rhombohedral C20H24 (R-3), C_i defect by ML-HSE06 (remark: further charges may be stable) -> (+/0) donor level above the valence band 1.80 eV
monoclinic ordered Ba0.75Sr0.25GeSe2 (P21/c) by ML-r²SCAN, over all directions -> CBM effective mass 0.60 m0
tetragonal Bi2OS2 (P4/nmm), F_O defect, at the chemical potential limit most favorable to the defect by ML-r²SCAN+rVV10 with HSE06 band edges (remark: further charges may be stable) -> defect formation energy with E_F halfway between the VBM and CBM -0.38 eV
tetragonal TiNb2Sn (P4/mnc) by ML-r2SCAN -> compression modulus 147 GPa